Estimated by a model fitted to DFT

| formula | symmetry | system | functional | remark | result |
|---|---|---|---|---|---|
| zinc-blende AlAs | F-43m | interstitial Fe atom and a vacant As site side by side | ML-predicted HSE06 | shallow levels aren't counted | charge transition level (+1/0) below the conduction band minimum 0.96 eV |
| rutile SnO2 | P42/mnm | Nb on Sn's site next to interstitial vanadium (V, which isn't a vacancy) | ML-predicted HSE | shallow levels aren't counted | E_CBM - E(0/1+) 0.06 eV |
| zinc-blende CdTe | - | first-neighbour pair formed by Sn occupying one Cd site and the Hf_Cd substitutional defect | ML-predicted HSE06 | shallow levels aren't counted | depth of the +4/+2 level below the CBM 1.22 eV |
| θ-Al2O3 | - | Sr_Al-Zr_Al complex | surrogate HSE06 | shallow levels aren't counted | CBM-referenced depth of ε(+1/0) 5.79 eV |
| rock-salt MgO | - | Li-on-Mg substitution and Ba at a site normally held by Mg on neighbouring sites | surrogate HSE06 | shallow levels aren't counted | transition level below conduction band (0/-1) 5.29 eV |
| monoclinic HfO2 | - | nearest-neighbour configuration of a single C atom replacing Hf and one Cd atom in place of a host Hf atom | ML-HSE06 | shallow levels aren't counted | depth of the -2/-4 level below the CBM 1.11 eV |
| hexagonal GaN | - | interstitial F beside Sn on the Ga site | surrogate HSE06 | shallow levels aren't counted | charge transition level (+2/0) below the conduction band minimum 3.08 eV |
| 4H-SiC | P63mc | nearest-neighbour configuration of a vacant Si site and P at a site normally held by C | ML-HSE06 | shallow levels aren't counted | distance of the -2/-3 level below the conduction band 0.36 eV |